{"compound": "GeBi2W3Se7O14", "space_group": "P3, No. 143", "method": "ML-r2SCAN+D4", "B0 [GPa]": 39.7}